Within ML-r²SCAN, Pr5Ni6In11 [Amm2, no. 38] is found to have a compression modulus of 82 GPa.